Estimated by a model fitted to DFT

With estimated r2SCAN+rVV10, we obtain for WC(10-11) deposited on Ru5Si3(110) an ideal work of separation (W_sep) of 5.02 J/m².

With estimated r2SCAN+rVV10, we obtain for Ga(111) deposited on Mo3B2(201) an ideal work of separation (W_sep) of 2.87 J/m².

With estimated r2SCAN+rVV10, we obtain for WSi2(001) deposited on Ca3PN(100) (remark: this method failed a lab check: work of separation) an ideal work of separation (W_sep) of 2.3 J/m².

Calculations on InF3(0001) deposited on TeO3(0001) with estimated r2SCAN+rVV10 yield an ideal work of separation (W_sep) of 1.54 J/m².